Estimated by a model fitted to DFT

surrogate r2SCAN+rVV10 predicts that Pm-3m RuAl(110) on Pm-3m LaPd3(100) has a separation work of 3.6 J m-2.
surrogate r2SCAN+rVV10 predicts that a film of Pd (001) on N-terminated Ta₂N (11−21) (remark: this method has passed no lab check, and failed one on pairs that react) has an ideal work of separation (W_sep) of 3.1 J m-2.
surrogate r2SCAN+rVV10 predicts that P63/mmc Ru(0001) on Pnnm RuSb2(101) (remark: this method failed a lab check: work of separation) has a separation work of 3 J m-2.